# Values estimated by a neural network (not simulated directly)

TlCdGaF6 [#74] was studied in ML-r²SCAN shifted to the HSE06 gap, where its α_dir(589 nm) equals 0.0 per μm. Bi(0001) on MoSi2(101) (molybdenum disilicide structure) was studied in ML-r²SCAN+rVV10 (remark: this method failed a lab check), where its equilibrium wetting angle θ_eq equals 0 degrees. Within ML-r²SCAN+U, PbCrSbO6 [#102] is found to have an elastic stiffness constant C44 of 89.1 GPa. Within ML-r2SCAN, V5GaC2 [#38] is found to have a mean atomic volume of 11.5 Å3/atom. Within ML-r2SCAN, Ag2Au5Zn5 [#123] is found to have a total DOS at the Fermi energy of 0.246 per eV per atom. Within ML-r²SCAN+U, BiIn2O3F3 [#2] (300 K) is found to have a median lifetime of heat-carrying phonons of 9.4 ps. Within ML-r2SCAN, Mg4Pt5Sb4 [#160] is found to have an interband part of Im ε(ω) at a photon energy of 3 eV of 11.4. Within ML-r²SCAN+U, MnNiSnBi3O9 [#146] is found to have an energy separation to the next conduction band of the same spin of 1.59 eV.